Properties predicted by machine learning for materials that may not exist (not first-principles results):

We ran ML-r2SCAN+rVV10 with HSE06 band edges on Cmcm BaPd(010) on F-43m ZnS(100), fit 2 (remark: this method failed a lab check) and found that its electron barrier is 1.1 eV.

We ran ML-r2SCAN+rVV10 with HSE06 band edges on tetragonal TaO2(110) on a triclinic HfZrO4(110) [baddeleyite (110)] substrate (remark: this method failed a lab check) and found that its electron barrier is 1.0 eV.

When WC-type MoP(10-10) on a tetragonal RbAgO(110) substrate is calculated with ML-r2SCAN+rVV10 with HSE06 band edges (remark: this method failed a lab check), the electron barrier is 1.9 eV.

When L21 Co2FeAl(110) on a cubic CaO(100) substrate is calculated with ML-r2SCAN+rVV10 with HSE06 band edges (remark: this method failed a lab check), the electron barrier is 2.5 eV.

We ran ML-r2SCAN+rVV10 with HSE06 band edges on hexagonal Ti2GaC(0001) on a rock-salt MgO(100) substrate (remark: this method failed a lab check) and found that its electron barrier is 2.3 eV.

When rhombohedral PtTe(0001) on an orthorhombic MgSiN2(010) substrate is calculated with ML-r2SCAN+rVV10 with HSE06 band edges (remark: this method failed a lab check), the electron barrier is 3.7 eV.

We ran ML-r2SCAN+rVV10 with HSE06 band edges on trigonal Ag2F(10-10) on a cubic NaBr(100) substrate (remark: this method failed a lab check) and found that its electron barrier is 2.9 eV.

We ran ML-r2SCAN+rVV10 with HSE06 band edges on tetragonal Sn(110) on a cubic GaP(110) substrate (remark: this method failed a lab check) and found that its electron barrier is 1.4 eV.

We ran ML-r2SCAN+rVV10 with HSE06 band edges on orthorhombic RuB2(110) on a tetragonal PbTiO3(100) substrate (remark: this method failed a lab check) and found that its electron barrier is 0.5 eV.

We ran ML-r2SCAN+rVV10 with HSE06 band edges on pyrite-type PdSb2(110) on an orthorhombic SrHfO3(010) substrate (remark: this method failed a lab check) and found that its electron barrier is 2.5 eV.

We ran ML-r2SCAN+rVV10 with HSE06 band edges on Fm-3m Co2MnSi(111) on F-43m BAs(110) (remark: this method failed a lab check) and found that its electron barrier is 1.3 eV.

When γ′-Cu3Al(100) on a cubic K2Pt(111) substrate is calculated with ML-r2SCAN+rVV10 with HSE06 band edges (remark: this method failed a lab check), the electron barrier is 0.6 eV.

We ran ML-r2SCAN+rVV10 with HSE06 band edges on hexagonal Nd(0001) on a tetragonal WO3(001) substrate (remark: this method failed a lab check; 4f levels left out) and found that its electron barrier is -1.0 eV.

When I4/mcm Fe2B(001) on R-3 CaPtF6(11-20), fit 2 is calculated with ML-r2SCAN+rVV10 with HSE06 band edges (remark: this method failed a lab check), the electron barrier is 1.2 eV.

When Pnma HfSi(110) on Fm-3m CaF2(110) is calculated with ML-r2SCAN+rVV10 with HSE06 band edges (remark: this method failed a lab check), the electron barrier is 2.5 eV.

We ran ML-r2SCAN+rVV10 with HSE06 band edges on P63/mmc Co(10-11) on P42/nmc HfO2(101) (remark: this method failed a lab check) and found that its electron barrier is 2.4 eV.